Machine-learning estimates, not calculations

Q: What does estimated r2SCAN+rVV10 give for Gd2BiO2(001) deposited on CaAg(010)?
A: The work of separation is 2 J m-2.

Task: estimate the estimated r2SCAN+rVV10 result for hexagonal C(0001) deposited on ZrS3(001) (remark: this method failed a lab check: work of separation).
Answer: work of separation 0.27 J m-2